# Machine-learning estimates for materials that may not exist (not calculations)

amorphous Ge₂₇Sb₅₂Se₂₁ (at.%) / ML-r²SCAN+rVV10 (remark: a learned potential made the glass) / ρ 5.65 g/cm³
Hf₀.₆Sc₀.₄O₁.₈/4H-SiC / ML-r²SCAN with hybrid band edges (remark: a learned potential made the glass; this method failed a lab check) / conduction band offset (insulator minus the semiconductor) 0.77 eV